film of cubic GeTe(100) on tetragonal CaO2(001) by ML-r2SCAN+rVV10 with HSE06 band edges → valence band step from CaO2 to GeTe 2.1 eV
F-43m CdS(110) on Pnma Ca2GeO4(010) by ML-r2SCAN+rVV10 with HSE06 band edges → valence band step from Ca2GeO4 to CdS 1.5 eV
I-42d MgGeP2(001) on Pm-3m KMgF3(100) by ML-r2SCAN+rVV10 with HSE06 band edges → valence band step from KMgF3 to MgGeP2 5.0 eV
film of hexagonal PbI2(0001) on cubic CaSe(100), coincidence cell 2 by ML-r2SCAN+rVV10 with HSE06 band edges → valence band step from CaSe to PbI2 -1.5 eV